A fitted model's guesses for possibly hypothetical materials (not simulated directly).

[ML-r2SCAN+rVV10] Sc2CaSi4 [#51]: K0 = 84 GPa
[ML-r2SCAN] Cu2AlS6 [#65]: K0 = 77 GPa
[ML-r2SCAN+rVV10] La9Sc4P3Se11 [#8]: K0 = 73 GPa
[ML-r2SCAN+rVV10] ZnY2SiN4 [#31]: K0 = 154 GPa
[ML-PBEsol] TaTi5Al3C3 [#194]: K0 = 158 GPa
[ML-r2SCAN] Sc3TaN2 [#156]: K0 = 139 GPa
[ML-r2SCAN] Ca2Ge3 [#71]: K0 = 53 GPa
[ML-r2SCAN] Ca2Pd2Sb [Immm]: K0 = 71 GPa
[ML-r2SCAN] Mo2FPdIn2 [#122]: K0 = 127 GPa
[ML-r2SCAN] CaTi2O5 [P31]: K0 = 142 GPa
[ML-r2SCAN] Al2Zn3Fe4Rh3 [#164]: K0 = 165 GPa
[ML-r2SCAN] Ag3Cd2NbO6 [#12]: K0 = 115 GPa
[ML-r2SCAN+U] Zn5Cu24MnO30 [C2/m]: K0 = 154 GPa
[ML-r2SCAN+rVV10] NH4Au(SCN)2 [#15]: K0 = 17.1 GPa
[ML-PBEsol] Cu2SnGeAs4 [#6]: K0 = 71 GPa
[ML-r2SCAN] SrNi2In5 [Immm]: K0 = 66 GPa